Values estimated by a neural network for known or invented materials (not simulated directly):

At the ML-DFT-r2SCAN level, the (010) surface plane of LaNiO6RuSr in Pc shows an ionization energy of 5.31 eV. According to ML-DFT-r2SCAN, Rh alloyed with Ru (T = 650 K) has a free energy of grain boundary segregation of -0.10 eV. According to ML-DD-RSH-CAM, Al on Ge's site in GeSi7 in P-43m (remark: further charges may be stable) has an acceptor level (0/-1) above Ev of 0.02 eV. At the ML-r2SCAN+rVV10 level, Nb3SeTe7W in R3m shows an estimated energy gap of 0.00 eV.